Estimated by a model fitted to DFT

ML-r2SCAN+rVV10 gives the Pm3̄m ZrRu(100)/I4₁/amd YSi₂(101) interface a work of separation of 4.68 J/m².
ML-r2SCAN+rVV10 predicts that Fm-3m Pt(100) on Pnma PtGe(011) has a work of separation of 3.43 J/m².
ML-r2SCAN+rVV10 gives Fm-3m NdS(100) on Fm-3m PrN(100) (remark: this method failed a lab check: work of separation) a work of separation of 0.95 J/m².
ML-r2SCAN+rVV10 gives the Fm3̄m ScSb(100)/P4/n SrBr₂(001) interface (remark: this method failed a lab check: work of separation) a work of separation of 0.36 J/m².
ML-r2SCAN+rVV10 gives the P6₃/mcm Zr₅Si₃(101̄0)/P6₃/mmc Hf₃Al₃C₅(0001) interface a work of separation of 3.01 J/m².
ML-r2SCAN+rVV10 predicts that Pnma TiB(001) on Fdd2 Ba3P4(010) (remark: this method failed a lab check: work of separation) has a work of separation of 2.03 J/m².
ML-r2SCAN+rVV10 predicts that P-43m Cu3TaTe4(110) on R-3m NaHF2(01-12) has a work of separation of 0.31 J/m².
ML-r2SCAN+rVV10 gives Ba(110) on NiGe(210) (MnP structure) (remark: this method has passed no lab check, and failed one on pairs that react) a work of separation of 2.15 J/m².
ML-r2SCAN+rVV10 gives P6422 TaSi2(0001) on Pmmn RuB2(100) a work of separation of 4.02 J/m².
ML-r2SCAN+rVV10 predicts that Pm-3m TiRu(111) on Cmcm HfGe2(010) has a work of separation of 4.24 J/m².
ML-r2SCAN+rVV10 predicts that I-42m Cu2ZnGeSe4(101) on Ibam Na3AgO2(011) has a work of separation of 1.33 J/m².
ML-r2SCAN+rVV10 gives F-43m BeSe(111)A on Fm-3m Rb2PtCl6(111) a work of separation of 0.7 J/m².
ML-r2SCAN+rVV10 gives the I4/mcm Cr₅B₃(001)/Fm3̄m ZrB₁₂(100) interface a work of separation of 6.53 J/m².
ML-r2SCAN+rVV10 gives the I4₁/amd YVO₄(110)/P4/nmm NaMgAs(001) interface a work of separation of 0.45 J/m².
ML-r2SCAN+rVV10 predicts that the R3̄m PdCoO₂(0001)/P6₃/mmc Mg(101̄0) interface has a work of separation of 4.67 J/m².
ML-r2SCAN+rVV10 predicts that Pm-3m HoRh(111) on P63/mmc BN(0001) (remark: this method failed a lab check: work of separation) has a work of separation of 0.75 J/m².